Rough figures, taken from calculations and perturbed at random

Calculations on a V_O vacancy paired with a V_Zr vacancy in monoclinic ZrO2 with approximate HSE06 (remark: the host may rearrange around v_O–v_Zr(+2); a lower state of v_O–v_Zr(+2) may be missing; the host may rearrange around v_O–v_Zr(+1)) yield a ε(+2/+1) above the valence band maximum of 0.78 eV.